Task: estimate the ML model of a dielectric-dependent hybrid with spin–orbit coupling result for β-Al0.5In0.25Ga1.25O3/β-AlGaO3 on β-Al0.25Ga1.75O3(−201) (remark: this method failed a lab check).
Answer: band offset VBM(first layer) − VBM(second layer) 0.4 eV

Q: What does an ML model of a dielectric-dependent hybrid with spin–orbit coupling give for the LaGaO3–BiGaO3 heterointerface (substrate: SrTiO3(001)) (remark: this method failed a lab check)?
A: The band offset VBM(first layer) − VBM(second layer) is -1.1 eV.

Q: What does an ML model of a dielectric-dependent hybrid with spin–orbit coupling give for the β-Al0.25In0.5Ga1.25O3–β-Al0.75In0.25GaO3 heterointerface (substrate: β-Al0.5In0.25Ga1.25O3(010)) (remark: this method failed a lab check)?
A: The band offset VBM(first layer) − VBM(second layer) is 0.1 eV.

Q: What does an ML model of a dielectric-dependent hybrid with spin–orbit coupling give for β-Al0.75In0.5Ga0.75O3/β-AlGaO3 on β-Al0.25Ga1.75O3(010) (remark: this method failed a lab check)?
A: The band offset VBM(first layer) − VBM(second layer) is 0.1 eV.